Rough figures, taken from calculations and perturbed at random

Formula, Space group, System, Method, Remark, Result
α-Al2O3, -, complex of a N_O substitution and substitutional nitrogen on the oxygen sublattice, approximate HSE06, N_O–N_O(+4) may not be converged; the host may rearrange around N_O–N_O(+4), reaction energy gain for N_O(+2) + N_O(+2) → N_O–N_O(+4) 2.41 eV
h-BN, P63/mmc, Al on B's site next to a vacancy of N, approximate HSE06, -, E_B (neutral) 3.4 eV
diamond-cubic Ge, Fd-3m, vacancy of Ge next to interstitial Li, approximate HSE06, the atom fills the vacancy, binding energy (positive if they attract) (v_Ge(-4) + Li_i(+1) → v_Ge–Li_i(-3)) 1.39 eV
rhombohedral LaAlO3, R-3c, H interstitial as a nearest neighbour of a single La vacancy, approximate HSE06, the host may rearrange around v_La–H_i(0), binding energy (positive if they attract) (between neutral defects) 6.95 eV